In place of calculations or measurements, all entries below give a machine-learned model's estimate of what the named method would yield. Some random noise has been added.

System: Ag(111) on Mo5Si3(101) (W5Si3 type) with 5.8e14 atoms/cm² of S trapped beneath the film (remark: not checked against measurements); functional: ML-predicted r2SCAN; relaxed work of separation: 0.6 J/m².
The ML-predicted r2SCAN result for the relaxed separation work (lower of the values for leaving the impurity on the film or on the substrate) of Al(111) deposited over F at a dose of 1.0e15 cm^-2 on Si3N4(10-10) (β-silicon nitride structure) (remark: not checked against measurements) is about 2.2 J/m².
[ML-predicted r2SCAN] The relaxed work of separation for Pt3Sn(111) on Pd-terminated PdCoO2(0001) (delafossite type) with 12.3 Al atoms per square nanometre trapped beneath the film (remark: not checked against measurements) is 3.4 J/m².
ML-predicted r2SCAN | a layer of Al(001) on a substrate of Ti-terminated TiB2(0001) (aluminium diboride type) with 1.08 ML of S sandwiched between them (remark: not checked against measurements) | work of separation (relaxed, with the impurity staying on whichever surface gives the lower energy) | about 1.43 J/m²
We consider V(110) on LaInO3(100) (orthorhombic perovskite type) with an amount of O equivalent to 1/4 ML trapped beneath the film (remark: not checked against measurements), for which the ML-predicted r2SCAN relaxed separation work is 2.4 J/m².
The entry for the interface between TiN(001) and NiGe(111) (MnP type) containing 1.2e15 B atoms per square centimetre (remark: not checked against measurements) records the ML-predicted r2SCAN interfacial work of separation as 1.0 J/m².
The entry for Sn(100) in contact with TiN(001) (rock salt type) across an interface containing Mg at a coverage of 0.20 ML (remark: this method has passed no lab check, and failed one on pairs that react) records the ML-predicted r2SCAN+rVV10 relaxed separation work (lower of the values for leaving the impurity on the film or on the substrate) as 1.0 J/m².
Next is the Bi(0001)-on-Al-terminated V2AlC(0001) (211 MAX type) interface carrying a sheet density of 1.0e15 B atoms per cm² (remark: this method has passed no lab check, and failed one on pairs that react), where ML-predicted r2SCAN+rVV10 puts the separation energy per unit area (after relaxation, impurity kept on the side that minimizes the energy) at about 0.6 J/m².
The ML-predicted r2SCAN+rVV10 prediction for the relaxed separation work of the TiAl(101)/Ta2C(01-12) (anti-CdI2 type) interface with 8.8 F atoms per square nanometre (remark: this method has passed no lab check, and failed one on pairs that react) is 1.3 J/m².
According to ML-predicted r2SCAN, the separation energy per unit area (after relaxation, impurity kept on the side that minimizes the energy) for an overlayer of Na(110) on ZrO2(111) (baddeleyite structure) with Mg at 14.2 atoms per nm² at the buried interface (remark: not checked against measurements) equals about 0.82 J/m².
The ML-predicted r2SCAN+rVV10 result for the interfacial work of separation of Re(0001)/VB(111) (CrB type) with H at 10.5 atoms per nm² between film and substrate (remark: this method has passed no lab check, and failed one on pairs that react) is about 3.76 J/m².
Based on ML-predicted r2SCAN+rVV10, the impurity-modified work of separation for the K(110)/YB6(111) (calcium hexaboride type) interface after the addition of S at 2.00 monolayer coverage (remark: this method has passed no lab check, and failed one on pairs that react) is estimated at about 0.7 J/m².
With exchange and correlation described by ML-predicted r2SCAN, the work of separation after relaxation for an overlayer of Al(111) on MgB-terminated MgB2(10-14) (aluminium diboride type) with N at 0.62 monolayer coverage at the buried interface (remark: not checked against measurements) is 2.28 J/m².
The interfacial work of separation obtained with ML-predicted r2SCAN for Pt(111)/CeO2(111) (fluorite type) with 6.7 atoms/nm² of O between film and substrate (remark: not checked against measurements) is about 0.2 J/m².
In this work, the work of separation for the Co(0001)/TiO2(100) (rutile structure) interface after the addition of 8.6 atoms of Cl per square nanometre (remark: this method failed a lab check: a work of adhesion's change between two substrates) at the ML-predicted r2SCAN+rVV10 level is 0.4 J/m².
